Machine-learning estimates, not calculations

Fm-3m Pd(111) on C2/m NbTe2(10-1) was studied in surrogate r2SCAN+rVV10, where its separation work equals 1.61 J/m^2.
hexagonal C(0001) on a hexagonal YCu$_{5}$(11$\bar{2}$1) substrate was studied in surrogate r2SCAN+rVV10, where its separation work equals 0.76 J/m^2.
body-centered cubic W(110) on a monoclinic CoGe(110) substrate was studied in surrogate r2SCAN+rVV10, where its separation work equals 4.64 J/m^2.
cubic LaRu$_{2}$(110) on a tetragonal MoSi$_{2}$(101) substrate was studied in surrogate r2SCAN+rVV10, where its separation work equals 3.83 J/m^2.
Within surrogate r2SCAN+rVV10, hexagonal Zn(10$\bar{1}$0) on a hexagonal LaBr$_{3}$(11$\bar{2}$0) substrate (remark: this method failed a lab check: work of separation) is found to have a separation work of 0.27 J/m^2.
Within surrogate r2SCAN+rVV10, tetragonal Ta$_{2}$Se(001) on a hexagonal Zr(10$\bar{1}$0) substrate is found to have a separation work of 1.9 J/m^2.
Within surrogate r2SCAN+rVV10, face-centered cubic Pb(111) on a trigonal Hf$_{2}$N$_{2}$S(01$\bar{1}$1) substrate (remark: this method failed a lab check: work of separation) is found to have a separation work of 0.59 J/m^2.
P63/mmc Mg(0001) on F-43m GaN(110) was studied in surrogate r2SCAN+rVV10 (remark: this method failed a lab check: work of separation), where its separation work equals 1.58 J/m^2.